Task: estimate the ML-DFT-r2SCAN result for Cs2LuScSi2Se8 (space group C2).
Answer: cohesive energy 4.19 eV/atom

Q: What does ML-r²SCAN+rVV10 give for GeNH (space group Pca21, orthorhombic)?
A: The cohesive energy is 3.90 eV/atom.

Q: What does ML-DFT-r2SCAN give for BaNi5P2 (space group Im-3, cubic)?
A: The cohesive energy is 4.48 eV/atom.

Task: estimate the ML-DFT-r2SCAN result for Pd5TlAs (space group P4/mmm, tetragonal).
Answer: cohesive energy 4.03 eV/atom

Task: estimate the ML-DFT-r2SCAN result for HgInAlS4 (space group I-4, tetragonal).
Answer: cohesive energy 3.42 eV/atom

Task: estimate the ML-DFT-r2SCAN result for Na3Ce2NpSi6 (space group C2/m, monoclinic).
Answer: cohesive energy 4.05 eV/atom

Q: What does ML-DFT-r2SCAN give for Co2NiRh2 (space group P-1)?
A: The cohesive energy is 4.99 eV/atom.

Q: What does ML-r²SCAN+rVV10 give for CH7F5N4Hf (space group Pnma, orthorhombic)?
A: The cohesive energy is 4.56 eV/atom.

Task: estimate the ML-DFT-r2SCAN result for CaScAsTe (space group R3m).
Answer: cohesive energy 4.43 eV/atom

Task: estimate the ML-DFT-r2SCAN result for ordered Ba0.8Ca1.2YBiO6 (space group R3, rhombohedral).
Answer: cohesive energy 5.39 eV/atom

Q: What does ML-DFT-r2SCAN give for Ni12In3Sb (space group P4/mmm, tetragonal)?
A: The cohesive energy is 4.17 eV/atom.

Task: estimate the ML-DFT-r2SCAN result for Ta13Cr3 (space group Amm2, orthorhombic).
Answer: cohesive energy 7.12 eV/atom

Task: estimate the ML-DFT-r2SCAN result for TiNi14Ge (space group P4/mmm).
Answer: cohesive energy 4.72 eV/atom

Q: What does ML-r²SCAN+rVV10 give for BaCaSrSb2 (space group Cmc21, orthorhombic)?
A: The cohesive energy is 3.66 eV/atom.

Task: estimate the ML-r²SCAN+rVV10 result for Ir2SiO7 (space group P2, monoclinic).
Answer: cohesive energy 5.51 eV/atom

Task: estimate the ML-DFT-r2SCAN result for ScCu2GePSe4 (space group P-1).
Answer: cohesive energy 3.87 eV/atom